Estimates, from a fitted model

Columns: ML-estimated thermal conductivity [W/(m K)]; ML-estimated Debye temperature [kelvin]
NiVSb: 5.1 320
Y1.22Sb0.78S3 (space group Pnma): 1.25 270
Mn0.1Cd0.9F2: 2.58 310
Sm2.7TiTb0.3Sb5: 8.4 240
ZnGeS2: 3.41 270
Rb2HoLuF8: 1.88 270
LaIn: 13.2 180
Mg2Ge0.91Si0.09: 4.34 490
GdSb2Fe2: 6.4 240
InS2 (space group C2/m): 2.53 240
CeSbTe2O: 0.73 180
Al2CaO7Sm2: 3.26 600
CeBiPb3Se3O6: 0.86 210
B2Te3: 6.7 190
Mo6Pd8Cs: 20.5 300
Ti2Bi2Se7: 0.87 190